ML-DFT-r2SCAN predicts that the (01-15) ordered In0.25Al0.75N surface in R3m has an ionization potential of 5.19 eV.

ML-r2SCAN+rVV10 predicts that the (0001) surface of NiW2Se4Br2 in P-3m1 has an ionization potential of 5.24 eV.

ML-r2SCAN+rVV10 predicts that the (01-1) Ge3 O11 Sr5 surface in P-1 has an ionization potential of 5.35 eV.

ML-r2SCAN+rVV10 gives the (010) surface of Dy3(PO4)2·8H2O in C2/c (remark: 4f levels left out) an ionization potential of 6.00 eV.

ML-r2SCAN+rVV10 predicts that the (001) surface of C13H12Cl2N4OS in P-1 has an ionization potential of 5.51 eV.

ML-r2SCAN+rVV10 gives the (131) surface of La4Te3S4 in C2/m an ionization potential of 5.16 eV.

ML-r2SCAN+rVV10 gives the (110) F5 N1 surface in Cmc21 an ionization potential of 9.87 eV.

ML-DFT-r2SCAN predicts that the (100) surface of Rb2Sn2O3 in Pnma has an ionization potential of 3.96 eV.